Neural-network predictions for real and hypothetical materials (not first-principles results).

compound	symmetry	functional	result
TaMnGe2	Pnma	ML-DFT-r2SCAN	states at Fermi level 0.394 per eV per atom
NaBa$_3$SbO$_6$	R$\bar{3}$c	ML-DFT-r2SCAN	electron mass (along c) 0.45 m_e
Rb$_3$W$_2$Ge$_2$O$_{11}$	P2$_1$/c	ML-r2SCAN+U shifted to the HSE06 gap	estimated onset above band gap 0.143 eV
BeMg$_3$(CO$_3$)$_4$	R32	ML-DFT-r2SCAN	cohesive energy 5.83 eV/atom